Surrogate-model predictions

I4<sub>1</sub>/amd Mo<sub>2</sub>N(001) covered by P6/mmm NbB<sub>2</sub>(10-11)
functional: ML-r2SCAN+rVV10
ideal work of separation: 3.25 J m⁻²

P6<sub>3</sub>mc Ru<sub>7</sub>B<sub>3</sub>(11-20) covered by Pm-3m Fe<sub>4</sub>N(110)
functional: ML-r2SCAN+rVV10
ideal work of separation: 5.23 J m⁻²

Fm-3m NaCl(100) covered by Pm-3m CoAl(110)
functional: ML-r2SCAN+rVV10
remark: this method failed a lab check: work of separation
ideal work of separation: 0.25 J m⁻²

Ccce AuSn<sub>4</sub>(110) covered by P-3m1 Ag<sub>2</sub>F(10-10)
functional: ML-r2SCAN+rVV10
ideal work of separation: 1.35 J m⁻²

Fm-3m LaBi(100) covered by Pm-3m Cu<sub>3</sub>Au(100)
functional: ML-r2SCAN+rVV10
ideal work of separation: 1.82 J m⁻²

Fm-3m Rb<sub>2</sub>O(110) covered by Fm-3m Pt(111)
functional: ML-r2SCAN+rVV10
remark: this method failed a lab check: work of separation
ideal work of separation: 1.28 J m⁻²

Fm-3m Al(111) covered by Fm-3m ScB<sub>12</sub>(100)
functional: ML-r2SCAN+rVV10
ideal work of separation: 2.73 J m⁻²

Fm-3m NdSe(100) on P42/mnm V8N(100)
functional: ML-r2SCAN+rVV10
ideal work of separation: 2.47 J m⁻²